Surrogate-model predictions

At the ML-predicted r2SCAN+rVV10 level, the WC-type zirconium monotelluride (10-10)/orthorhombic potassium niobate (010) interface (remark: this method failed a lab check: work of separation) shows a work of separation W_sep of 0.6 J/m^2.
At the ML-predicted r2SCAN+rVV10 level, the trigonal SrZn2As2 (10-11)/orthorhombic Ba2ZnAs2 (110) interface shows a work of separation W_sep of 0.6 J/m^2.
At the ML-predicted r2SCAN+rVV10 level, the cubic sodium bromide (100)/cubic germanium (110) interface shows a work of separation W_sep of 0.2 J/m^2.
At the ML-predicted r2SCAN+rVV10 level, the tetragonal lead titanate (100)/half-Heusler VFeSb (110) interface shows a work of separation W_sep of 1.6 J/m^2.
According to ML-predicted r2SCAN+rVV10, the cubic SrTl (110)/tetragonal copper indium diselenide (110) interface (remark: this method failed a lab check: work of separation) has a work of separation W_sep of 1.4 J/m^2.
At the ML-predicted r2SCAN+rVV10 level, Zn(0001) on Pb-ended PbTiO3(100) (tetragonal perovskite structure) (remark: this method failed a lab check: a work of adhesion's change between two substrates) shows a work of separation W_sep of 0.5 J/m^2.
At the ML-predicted r2SCAN+rVV10 level, the CsCl-type LiTl (110)/cubic gallium antimonide (110) interface (remark: this method failed a lab check: work of separation) shows a work of separation W_sep of 1 J/m^2.
According to ML-predicted r2SCAN+rVV10, C2/m Ti8Se3(001) on F-43m GaAs(110) (remark: this method failed a lab check: work of separation) has a work of separation W_sep of 1.9 J/m^2.